# ML estimates for materials that may not exist (not calculations)

We ran ML-r2SCAN meta-GGA on rhombohedral NaAsF₆ (R3̄) and found that its vibrational contribution to the free energy at 1000 K is -273 meV per atom.
We ran ML-r2SCAN+rVV10 on orthorhombic CuCrO₄ (Imma) and found that its hole density-of-states effective mass is 5.3 m0.